{"compound": "RuGa2 (001) grown on titanium digermanide (010)", "method": "ML-r2SCAN+rVV10", "remark": "this method failed a lab check", "interfacial work of separation [J/m²]": 2.58}
{"compound": "CdAc2O4", "space_group": "I-42d", "system": "(211) surface", "method": "ML-r²SCAN", "surface energy σ [J/m²]": 0.87}